# Properties predicted by machine learning for known or invented materials

Calculations on CuPd2O5 (C2/c) with ML-DFT-HSE06 yield a refraction index of 3.20.

Calculations on beryllium sulfide (R3m) with ML-DFT-HSE06 yield a refraction index of 2.20.